Surrogate-model predictions

| crystal | theory | remark | W_sep [J m-2] |
|---|---|---|---|
| P4/mmm CoPt(001) on P6/mmm NbB2(0001) | estimated r²SCAN+rVV10 | - | 5.79 |
| LaCu2(0001) covered by TiSi2(010) [Fddd] | estimated r²SCAN+rVV10 | - | 2.92 |
| LiCl(100) covered by Ta2B(001) | estimated r²SCAN+rVV10 | this method failed a lab check: work of separation | 0.4 |
| TiO2(112) [I41/amd] covered by Ta(110) | estimated r²SCAN+rVV10 | this method failed a lab check: work of separation | 2.61 |